Predictions of a model fitted to DFT for known or invented materials.

ML-r2SCAN run on Fe(IO₃)₃ (No. 173) finished: maximum phonon gap width Δω_max = 177 1/cm
ML-r2SCAN run on CaCu₂ZnGa (No. 44) finished: lowest plasmon energy = 12 eV
ML-r2SCAN run on K₃La₂₁Ir₂C₃Br₄₀ (No. 107) finished: band gap Eg neglecting spin-orbit coupling (r2SCAN) = 0.5 eV
ML-r2SCAN run on V8Cr2Ir (C2/m) finished: magnetic transition temperature (MFA) = 114 K
ML-r2SCAN+U and PBEsol+U run on Mg₇NiMn₆O₁₄ (No. 99) finished: double refraction = 0.04
ML-r2SCAN+rVV10 shifted to the HSE06 gap run on Cs3Tm11Te18 (C2/m) finished: index of refraction n for 589 nm light = 3.1
ML-r2SCAN+rVV10 with HSE06 band edges run on platinum dioxide (010) (Pnnm)/CuBSe₂(101) (I4̄2d), fit 2 finished: conduction band offset of the film with respect to the substrate = -1.0 eV
ML-r2SCAN+SOC run on CuYS₃ (No. 62) finished: spin splitting of the conduction band = 0 meV
ML-r2SCAN run on Ca10(SbO4)6S (P-3) finished: predicted hydrostatic deformation potential of the gap (dE_g/dlnV) = -5.9 eV
ML-r2SCAN+rVV10 shifted to the HSE06 gap run on CsGaP₂Se₂S₅ (No. 5) finished: direct optical absorption onset E_onset at 1 μm⁻¹ = 3.3 eV
ML-r2SCAN run on KTbGeS₄ (No. 4) finished: maximum squared thickness-shear coupling factor = 1 %
ML-r2SCAN run on Pa₇As₂S₁₄ (No. 4) finished: net magnetization = 0.08 Bohr magnetons per atom
ML-r2SCAN+U run on Gd7Cu18TcNi8O42 (C2) finished: site magnetic moment (max.) = 7 Bohr magnetons
ML-r2SCAN+SOC run on Ag₂MgSi₄N₄H₂₀ (No. 10) finished: SOC-induced valence-band spin splitting = 0.0 meV
ML-r2SCAN run on Ca13Y2Ni4Sn2Au9 (P3m1) finished: vF,rms = 3.1 ×10⁵ m/s
ML-r2SCAN run on Ba₃SrPt₃ (No. 148) finished: imaginary part of the interband dielectric function at 5 eV = 5.1